Properties predicted by machine learning for materials that may not exist (not first-principles results):

With ML-G0W0 with spin-orbit coupling, we obtain for Hf₆ThPdPb₅O₂₁ (space group Cc) a predicted band gap of 2.3 eV.
Calculations on Rb₂AgCl₂F₂ (space group Cmce) with ML-DFT-HSE06 yield a predicted band gap of 2.1 eV.
Calculations on SrCaZr₈(AsO₄)₁₂ (space group P1̄) with ML-DFT-HSE06 yield a predicted band gap of 6.0 eV.
With ML-DFT-HSE06, we obtain for P₂Au₂I₂Br₄N (space group P1̄) a predicted band gap of 1.8 eV.
Calculations on Be₃As₂ (space group C2/m) with ML-DFT-HSE06 yield a predicted band gap of 0.9 eV.
Calculations on CdAl₂SnSb₄ (space group I4̄) with ML-DD-r2SCANH with spin-orbit coupling yield a predicted band gap of 0.8 eV.
Calculations on Zn2AlAsSe2 (space group C222) with ML-G0W0 with spin-orbit coupling yield a predicted band gap of 2.6 eV.
With ML-DFT-HSE06, we obtain for Pb₁₅WO₄₈ (space group P1) a predicted band gap of 1.5 eV.
Calculations on CrAs11S12O54 (space group P3m1) with ML-DFT-HSE06 yield a predicted band gap of 3.7 eV.
Calculations on NiSc₂TiO₆ (space group R3) with ML-DFT-HSE06 yield a predicted band gap of 4.6 eV.
Calculations on CsVF₃ (space group R3m) with ML-DFT-HSE06 yield a predicted band gap of 4.6 eV.
With ML-DFT-HSE06, we obtain for Sr₂MgWO₆ (space group C2/m) a predicted band gap of 4.5 eV.